BeAl3 (2 1 0) surface in Pm-3m, no. 221 / ML-PBEsol / vacuum work function: 4.22 eV
AgSnAsS4 in Imma, no. 74, tin vacancy / ML-HSE06 (remark: further charges may be stable) / acceptor level (0/-1) above Ev: 0.59 eV
Sr3FeVReO9 in P63mc, no. 186 / ML-r2SCAN / plasma frequency: 1.04 eV
Ti2NiPt in P4/mmm / ML-r2SCAN / estimated E_gap: 0.00 eV
TiFe on Si(001), with segregated Ir / ML-r2SCAN / areal energy density of the interface: 0.38 J m⁻²
GeTe homobilayer / ML-r²SCAN+rVV10 (remark: this method failed a lab check) / work of adhesion (Wad): 0.343 J m⁻²
In28.8Ge5.1Ga5.1O61 glass / ML-r²SCAN+rVV10 (remark: a learned potential made the glass) / E_form: -1.80 eV per atom
La2Zn3Fe6Si5As16P2 in Pc / ML-r²SCAN+rVV10, quasi-harmonic to first order / direction-averaged linear expansion coefficient αL(300 K) computed with the r2SCAN functional: 8.8 10⁻⁶/K
Ni2SnPtRhAu in F-43m / ML-r²SCAN+rVV10 / plasma frequency: 4.74 eV
I-42d CuInSe2(101) covered by Pm-3m LaCd(100) / ML-r²SCAN+rVV10 (remark: this method failed a lab check) / ideal work of separation (W_sep): 2.50 J m⁻²
Cs2AgScCl6 in Fm-3m, (110) surface / ML-r2SCAN / ionisation energy: 6.79 eV
Ni4TiSiRe4Te2O28 in P312, no. 149 / ML-r2SCAN / elastic shear modulus: 34.4 GPa